Compound; Method; Remark; Formation energy E_f [eV atom⁻¹]
amorphous silicon yttrium lanthanum oxide (Si0.52Y0.26La0.22O1.76); ML-r2SCAN; a learned potential made the glass; -3.35
amorphous Sb95Ga5 oxynitride with 28% N; ML-r2SCAN; a learned potential made the glass; -1.26